Approximate values: calculated results with some random noise added.

What does approximate DFT (r2SCAN) give for the solute-vacancy binding energy (positive if they attract) of V_Cu-mediated Al_Cu diffusion in Cu? 0.0 eV.
When V_W-mediated In_W diffusion in W is treated with approximate DFT (r2SCAN), the solute-vacancy binding energy (positive if they attract) is about 0.70 eV.
The entry for V_Ir-mediated Nb_Ir diffusion in Ir records the approximate DFT (r2SCAN) solute-vacancy binding energy (positive if they attract) as about -0.12 eV.
The table lists the approximate DFT (r2SCAN) solute-vacancy binding energy (positive if they attract) for Ag migration by the vacancy mechanism in Nb (Im-3m, bcc, on Nb's site, paired with a vacancy of Nb) as about 0.2 eV.
In the approximate DFT (r2SCAN) description of V_Ni-mediated Cu_Ni diffusion in Ni, the solute-vacancy binding energy (positive if they attract) is 0.0 eV.
In the approximate DFT (r2SCAN) description of V_Pt-mediated Ag_Pt diffusion in Pt, the solute-vacancy binding energy (positive if they attract) is -0.1 eV.
[approximate DFT (r2SCAN)] The solute-vacancy binding energy (positive if they attract) for V_Cu-mediated Re_Cu diffusion in Cu (remark: The lowest form has the vacancy as far from the guest as the definition allows, so they may repel, and be kept together only by the definition) is about 0.04 eV.
Approximate DFT (r2SCAN) solute-vacancy binding energy (positive if they attract) for Mo migration by the vacancy mechanism in Pt (Fm-3m, fcc, on Pt's site, paired with a vacancy of Pt): about 0.09 eV.
If approximate DFT (r2SCAN) is used for V_Au-mediated Ni_Au diffusion in Au (remark: 2 of the search's elastic bands or relaxations gave no result, which could hide a lower path), the resulting solute-vacancy binding energy (positive if they attract) is 0.02 eV.
